Estimated by a model fitted to DFT

We ran surrogate r2SCAN+rVV10 on a Zr2Se (010)/Na (110) stack and found that its ideal work of separation is 1.01 J/m2.
When P4mm BaTiO3(100) on Pnnm InS(100) is calculated with surrogate r2SCAN+rVV10, the ideal work of separation is 0.44 J/m2.